Learned estimates of DFT results

Within ML-r²SCAN+rVV10 with HSE06 band edges, a film of monoclinic MgWO4 (110) on tetragonal ZnSnP2 (110) is found to have a valence offset (film less substrate) of -3.46 eV.